Crystal & Symmetry & Case & Method & Remark & Result \\
\hline
amorphous Ge–Si–Se–S (31 at.% Ge, 24 at.% Si, 25 at.% Se and 20 at.% S) & - & - & ML-r²SCAN & a learned potential made the glass & static relative permittivity 12 \\
DyAgTe₂ & P4̄2₁m & at 300 kelvin & ML-r2SCAN+rVV10 & - & isotopically pure lattice thermal conductivity 1.1 W/m-K \\
Mn₃RhPt₁₂ & P4/mmm & - & ML-r²SCAN & - & room-temperature resistivity 15 μΩ-cm \\
BiCo2GaO5 & P-1 & - & ML-r2SCAN+U and HSE06 & - & ε_inf 4.7 \\
CuNb2O6 & Pbcn & - & ML-r2SCAN+rVV10 & - & bulk modulus B0 151 GPa \\
C2/c MgGeO3(11-1) on Fm-3m K2Te(110), fit 2 & - & - & ML-r2SCAN+rVV10 with HSE06 band edges & - & valence band offset of MgGeO₃ with respect to K₂Te -2.5 eV \\
tetragonal K₂HgO₂(001) grown on hexagonal InGaO₃(101̄2) & - & - & ML-r2SCAN+rVV10 & this method failed a lab check & work of interfacial separation 0.5 J/m2 \\
Ti2GeO6 & P-31m & - & ML-r²SCAN & - & electron band mass 0.9 m_0 \\
Cu₂FeTaO₆ & R3 & - & ML-HSE06 & - & estimated band-gap energy 2.8 eV \\
Cs₃YBiSb & Pccm & (121) surface plane & an ML model of the study of adsorption in HSE06 (starting from r2SCAN's structures) & - & energy of oxygen adsorption with the Heyd–Scuseria–Ernzerhof (HSE06) functional -0.8 eV \\
a-ZrO₂/PtTa interface, with 7 interfacial O atoms per nm² & - & - & ML-r²SCAN & a learned potential made the glass & W_sep (unrelaxed) 3.4 J/m2 \\
Na₄Sr₇CdSn₇O₂₄ & P1̄ & O self-interstitial (Oᵢ) & ML-DD-RSH-CAM & further charges may be stable & transition level ε(−1/0) measured from the VBM 3.8 eV \\